Predictions of a model fitted to DFT for materials that may not exist (not first-principles results):

Calculations on Zr2FeNiAs2 (space group I-42d) with ML-r²SCAN shifted to the HSE06 gap yield an ideal solar cell efficiency for a 0.5 μm thick absorber with direct absorption only of 20 %. Calculations on CaCo2(SbO4)2 (space group P-1) with ML-r²SCAN+U shifted to the HSE06 gap yield an ideal solar cell efficiency for a 0.5 μm thick absorber with direct absorption only of 2 %. With ML-r²SCAN shifted to the HSE06 gap, we obtain for La2ZrS5 (space group Pnma) an ideal solar cell efficiency for a 0.5 μm thick absorber with direct absorption only of 14 %. Calculations on Li2TiRuO4 (space group P2/m) with ML-r²SCAN+U shifted to the HSE06 gap yield an ideal solar cell efficiency for a 0.5 μm thick absorber with direct absorption only of 17 %. With ML-r²SCAN shifted to the HSE06 gap, we obtain for PbPuNb2O8 (space group C2/m) an ideal solar cell efficiency for a 0.5 μm thick absorber with direct absorption only of 3 %. Calculations on UCd2Ge2CO10 (space group P23) with ML-r²SCAN shifted to the HSE06 gap yield an ideal solar cell efficiency for a 0.5 μm thick absorber with direct absorption only of 0 %. Calculations on KPbF5 (space group P4/mmm) with ML-r²SCAN shifted to the HSE06 gap yield an ideal solar cell efficiency for a 0.5 μm thick absorber with direct absorption only of 0 %. Calculations on Y2PRuO8 (space group C2) with ML-r²SCAN shifted to the HSE06 gap yield an ideal solar cell efficiency for a 0.5 μm thick absorber with direct absorption only of 15 %. Calculations on SrGaSb3 (space group Cc) with ML-r²SCAN+rVV10 shifted to the HSE06 gap yield an ideal solar cell efficiency for a 0.5 μm thick absorber with direct absorption only of 23 %. Calculations on SrCa3TiN4 (space group P-1) with ML-r²SCAN shifted to the HSE06 gap yield an ideal solar cell efficiency for a 0.5 μm thick absorber with direct absorption only of 3 %. Calculations on Mn2TiSe4 (space group Pnma) with ML-r²SCAN+rVV10 shifted to the HSE06 gap yield an ideal solar cell efficiency for a 0.5 μm thick absorber with direct absorption only of 23 %. With ML-r²SCAN+rVV10 shifted to the HSE06 gap, we obtain for CuAg2Pd2Ru3Br12Cl4 (space group P-1) an ideal solar cell efficiency for a 0.5 μm thick absorber with direct absorption only of 28 %.